Estimated by a model fitted to DFT

formula; functional; remark; W_sep [J m-2]
tetragonal TiAl3(001) on a C15 ScNi2(100) substrate; ML-r2SCAN+rVV10; -; 3.7
orthorhombic V2B3(010) on a cubic InAs(110) substrate; ML-r2SCAN+rVV10; this method failed a lab check: work of separation; 2.6
cubic VN(100) on an antifluorite Na2Te(110) substrate; ML-r2SCAN+rVV10; this method failed a lab check: work of separation; 0.4
orthorhombic NiSi(001) on a cubic TaN(100) substrate; ML-r2SCAN+rVV10; -; 2.3
CsCl-type NdZn(100) on an orthorhombic BaI2(100) substrate; ML-r2SCAN+rVV10; this method failed a lab check: work of separation; 0.7
B2 TiTc(100) on a cubic AgCl(100) substrate; ML-r2SCAN+rVV10; this method failed a lab check: work of separation; 2.1
berlinite-type GaPO4(01−12) with an In(101) overlayer; ML-r2SCAN+rVV10; this method failed a lab check: a work of adhesion's change between two substrates; 0.3
rhombohedral Sb(0001) on a tetragonal CoGa3(111) substrate; ML-r2SCAN+rVV10; -; 1
hexagonal Sc5Si3(0001) on a hexagonal MnTe(10-10) substrate; ML-r2SCAN+rVV10; this method failed a lab check: work of separation; 1.7
trigonal Ho2O2Se(01-11) on an orthorhombic PtO2(010) substrate; ML-r2SCAN+rVV10; -; 1.9
cubic KHgF3(110) on an α-SrTa2O6(100) substrate; ML-r2SCAN+rVV10; -; 1
Pt3Sn(111) on LiGaO2(010) (β-NaFeO2 structure); ML-r2SCAN+rVV10; this method failed a lab check: a work of adhesion's change between two substrates; 1.4
monoclinic Ir4Si5(001) on a trigonal Ti2O(01-11) substrate; ML-r2SCAN+rVV10; -; 3.5
cubic SrMg(110) on an orthorhombic CaZrO3(010) substrate; ML-r2SCAN+rVV10; this method failed a lab check: work of separation; 1
tetragonal TiAl3(001) on a hexagonal ZrB2(0001) substrate; ML-r2SCAN+rVV10; -; 5.4
orthorhombic ZrSi(001) on a tetragonal W2B(101) substrate; ML-r2SCAN+rVV10; -; 4.6
CaCu5-type ThIr5(0001) on a trigonal La2O3(0001) substrate; ML-r2SCAN+rVV10; this method failed a lab check: work of separation; 1.5
cubic LuNiSb(110) on a cubic LaP(100) substrate; ML-r2SCAN+rVV10; -; 1.3
orthorhombic IrSi(101) on a rhombohedral GaF3(0001) substrate; ML-r2SCAN+rVV10; this method failed a lab check: work of separation; 1.7
fluorite-type CaF2(110) with a Pb(001) overlayer; ML-r2SCAN+rVV10; this method failed a lab check: a work of adhesion's change between two substrates; 0.3
CuAu(101) on Ti2N(101) (anti-rutile structure); ML-r2SCAN+rVV10; this method has passed no lab check, and failed one on pairs that react; 2.8
cubic SiC2N4(100) on a tetragonal Rb2HgO2(001) substrate; ML-r2SCAN+rVV10; -; 0.4
P63/mmc La(0001) on R-3 ZnGeO3(0001); ML-r2SCAN+rVV10; this method failed a lab check: work of separation; 2.1
Cmcm Zr3AlN(001) on Pm-3m Pd3Sn(110); ML-r2SCAN+rVV10; -; 3.9
orthorhombic BaSi2O5(100) on an orthorhombic InS(010) substrate; ML-r2SCAN+rVV10; -; 0.3
L12 Ni3Si(100) on a hexagonal InN(10-10) substrate; ML-r2SCAN+rVV10; this method failed a lab check: work of separation; 2.9
fcc Al(110) on a hexagonal Hf5Ge3(10-10) substrate; ML-r2SCAN+rVV10; -; 3.3
tetragonal Hf2Si(101) on a hexagonal LaCu2(10-11) substrate; ML-r2SCAN+rVV10; -; 2.7
Fd-3m PrPt2(100) on P4/nmm BiOF(001); ML-r2SCAN+rVV10; this method failed a lab check: work of separation; 1.4
Fm-3m ScSb(100) on Pnma SrSnO3(010); ML-r2SCAN+rVV10; this method failed a lab check: work of separation; 2
monoclinic MoO2(010) on a tetragonal NbP(001) substrate; ML-r2SCAN+rVV10; -; 3.1
Fm-3m Pt(111) on Im-3m Na(110); ML-r2SCAN+rVV10; -; 2.1